| Formula | Functional | Remark | Unrelaxed interfacial separation energy per unit area [J/m2] |
|---|---|---|---|
| crystalline ScMnN2 on amorphous HfO2 | ML-r2SCAN meta-GGA | a learned potential made the glass | 2.0 |
| largely disordered CrFe on an a-ZrO₂ substrate, with 4.5 O/nm² at the interface | ML-r2SCAN meta-GGA | a learned potential made the glass | 3.0 |
| In₃Ru on an a-ZrO₂ substrate | ML-r2SCAN meta-GGA | a learned potential made the glass | 0.5 |
| CoHf on an a-HfO₂ substrate, with 4.5 O/nm² at the interface | ML-r2SCAN meta-GGA | a learned potential made the glass | 3.8 |
| largely disordered WV on an a-Al₂O₃ substrate, with 7 O/nm² at the interface | ML-r2SCAN meta-GGA | a learned potential made the glass | 1.9 |
| MnTa on an a-HfSiO₄ substrate | ML-r2SCAN meta-GGA | a learned potential made the glass | 2.1 |
| Ga₃Si on an a-SiO₂ substrate | ML-r2SCAN meta-GGA | a learned potential made the glass | 0.3 |
| Re₃Au on an a-Al₂O₃ substrate | ML-r2SCAN meta-GGA | a learned potential made the glass | 0.9 |